These calculated values have been blurred a little, so none is exact.

Within approximate HSE06, the migration barrier (in all three dimensions) for Ar<sub>i</sub> migration in 3C-carborundum (q = 0) comes to 1.5 eV.
We report the approximate r²SCAN (VASP, relaxed) shift of the electron barrier for the phosphorus dopant replacing silicon at site 1 of atomic plane 5 (coordinated by 4 Si) at the interface between silicon and amorphous Ti<sub>0.50</sub>Si<sub>0.50</sub>, sample 14 as about -0.74 eV.
The hole barrier from the lower sheet into the upper for Mo0.75W0.25S2 on WTeS (remark: this method failed a lab check: barrier for holes), according to approximate r²SCAN+rVV10 with HSE06 band edges, is 0.1 eV.
The approximate r²SCAN (VASP, unrelaxed) result for the shift of the electron barrier of Al_Ge at film site 17 of the a-Ti<sub>0.50</sub>(Si,Ge)0.50/Si<sub>0.5</sub>Ge<sub>0.5</sub> contact (wide sample 3, neighbors: 5 Ti, 1 Ge, 3 Si) is 0.0 eV.
For the migration barrier (at least along [1 2 -1]) of the F–vacancy pair moving on the O sublattice in rhombohedral lithium metatantalate (q = +1), approximate r2SCAN yields 2.18 eV.
